Values estimated by a neural network for materials that may not exist (not calculations):

[an ML model of a learned potential] glassy Si–Sr–Al–O–N (19.3 at.% Si, 10.2 at.% Sr, 9.8 at.% Al, 54.5 at.% O and 6.1 at.% N): density = 3.12 g/cm³